# ML estimates for known or invented materials (not first-principles results)

Q: What does ML-DFT (r2SCAN) give for La3Au3Al (Pmmn)?
A: The cell volume per atom is 26.0 Å³/atom.

Q: What does ML-r2SCAN+U give for Bi2NiIrO6 (C2/m)?
A: The density of states at the Fermi level with spin-orbit coupling is 0.129 per eV per atom.

Task: estimate the ML-DFT (r2SCAN) result for YZrAl2Pt2 (Amm2).
Answer: minimum Drude plasma frequency over polarization directions 2.55 eV

Task: estimate the ML-DFT (r2SCAN) result for Rb3ZnH5 (I4/mcm).
Answer: total magnetic moment per atom 0.000 Bohr magnetons per atom